Estimates for ideal, clean interfaces

With ML-predicted r2SCAN+rVV10, we obtain for TiAl(001) (P4/mmm) on a RuAl2(111) (Fddd) substrate (remark: this method failed a lab check: work of separation) a work per unit area to separate the interface into two free surfaces of 3.41 J/m². With ML-predicted r2SCAN+rVV10, we obtain for Be(0001) (P6_3/mmc) on a Ba3SnO(110) (Pm-3m) substrate a work per unit area to separate the interface into two free surfaces of 1.24 J/m².